Neural-network predictions for real and hypothetical materials

- cubic FeIrGaGe [F-43m, No. 216], (100) surface plane: ML-r2SCAN work function φ 4.52 eV
- tetragonal Sr2Ca2In2N [I41/amd, No. 141], (112) surface plane: ML-r2SCAN+rVV10 work function φ 2.57 eV
- tetragonal TaCu4 [I4/m, No. 87], (110) surface plane: ML-r2SCAN work function φ 4.51 eV
- hexagonal AgInBi [P-6m2, No. 187], (0001) surface plane: ML-r2SCAN+rVV10 work function φ 4.15 eV